Machine-learning estimates, not calculations

When P63/mmc BN(0001) on P63/mmc Na3Sb(0001) is calculated with ML-predicted r2SCAN+rVV10, the W_sep is 0.29 J m-2.